ML-GGA-PBEsol gives CoIn8 [I4/mmm] a phonon-limited resistivity at 300 K of 28.7 μΩ cm.
ML-HSE06+SOC predicts that the In0.375Al0.625P0.9375Sb0.0625/GaAs0.5625P0.4375 heterojunction, pseudomorphic on GaAs(001) (remark: this method failed a lab check) has an electron barrier from the first layer into the second of 0.17 eV.
ML-HSE06 gives Cs4AmCl10 [C2/m] a predicted band gap of 1.60 eV.
ML-r²SCAN gives a neutral Ga-site vacancy (V_Ga) in Ca5Ga6O14 [Cmc21] (under gallium-rich conditions) a formation energy of 8.42 eV.
ML-r2SCAN+rVV10 gives Ni (111)/MnP-type NiSi (210) (remark: this method failed a lab check) a work of separation of 3.78 J/m².
ML-HSE06+SOC predicts that the CdS0.5625Te0.4375/Al0.5625Ga0.4375Sb heterojunction, pseudomorphic on CdTe(001) (remark: this method failed a lab check) has a hole barrier from the first layer into the second of -0.87 eV.
ML-r²SCAN gives ScPdSi4 [F-43m] a predicted band gap of 0.00 eV.
ML-r²SCAN predicts that AlCo3CuB2 [P2/m] has a plasma frequency of 2.91 eV.
ML-r2SCAN with HSE06's shift gives amorphous HfO2-TiO2-ZrO2 (28 mol% TiO2 and 12 mol% ZrO2, balance HfO2) (remark: a learned potential made the glass; this method failed a lab check) a predicted Tauc gap of 4.32 eV.
ML-r²SCAN gives La6Cu5Ge7Pt2 [P21/m] a predicted band gap of 0.00 eV.
ML-HSE06 predicts that Bi2O3 (11-20) [R-3c] (from the bulk band edges) has an ionization energy of 5.38 eV.
an ML model of the study of adsorption in HSE06+D4 (starting from r2SCAN's structures) predicts that MgTi5Co6 (010) [Immm] has an adsorption energy of H by HSE06+D4 of -1.15 eV.
ML-HSE06 predicts that LiNbO3-type MgSnO3 (11-20) (from the bulk band edges) has an ionization energy of 9.03 eV.
ML-r²SCAN predicts that the (110) surface of HfRh3Si2 [Imma] has a work function of 4.64 eV.
ML-r²SCAN gives La2GaAlO6 [C2/m] (remark: without LO-TO splitting) a highest zone-center phonon of 747 cm⁻¹.
ML-r²SCAN predicts that Y2Sc4Ga3Cu6Ge5 [Cmcm] has a plasma frequency of 2.55 eV.